At the ML-r2SCAN+rVV10 level, C₂₃H₂₂O₅ (P1, triclinic) shows a hole effective mass m_h* of 12 m_e.

At the ML-r2SCAN+rVV10 level, Sn₃O₂F₂ (P2₁/m, monoclinic) shows a hole effective mass m_h* of 1.0 m_e.

According to ML-r2SCAN+rVV10, Zn2SiTe4 (I-42m) has a hole effective mass m_h* of 0.5 m_e.

According to ML-r2SCAN meta-GGA, C₆H₄CdNO₅P (P2₁/c, monoclinic) has a hole effective mass m_h* of 5 m_e.

According to ML-r2SCAN meta-GGA, RbHB2P2O9 (P21/c) has a hole effective mass m_h* of 16 m_e.

At the ML-r2SCAN+rVV10 level, HgPuO2(TeO3)2 (C2/m) shows a hole effective mass m_h* of 8 m_e.

According to ML-r2SCAN+rVV10, C₈H₁₂Li₂N₂O₁₃ (Cm, monoclinic) has a hole effective mass m_h* of 10 m_e.

At the ML-r2SCAN+rVV10 level, Au₁₀F₁₂Cl₄O (P2₁, monoclinic) shows a hole effective mass m_h* of 5 m_e.

According to ML-r2SCAN+rVV10, C6H12N5NaO5 (P-1) has a hole effective mass m_h* of 11 m_e.

According to ML-r2SCAN+U+rVV10, IrSrMgF₆ (P1, triclinic) has a hole effective mass m_h* of 18 m_e.

At the ML-r2SCAN+rVV10 level, Zn₃In₂S₆ (P3m1, trigonal) shows a hole effective mass m_h* of 0.9 m_e.

According to ML-r2SCAN, without spin-orbit coupling, averaged at 300 K, over all directions, LaNd₃TiSn₃O₁₄ (P-1, triclinic) has a ⟨m_h*⟩ of 3.0 m_e.

According to ML-r2SCAN+rVV10, RhSbBr6 (C2) has a hole effective mass m_h* of 2.0 m_e.

According to ML-r2SCAN+U, Dy₂YAl₃F₁₈ (Fm-3m, cubic) has a hole effective mass m_h* of 11 m_e.

According to ML-r2SCAN+U, Cu₂Mg₂O₇ (C2/c, monoclinic) has a hole effective mass m_h* of 5 m_e.

At the ML-r2SCAN meta-GGA level, TlMgF₃ (P6₃/mmc, hexagonal) shows a hole effective mass m_h* of 2.2 m_e.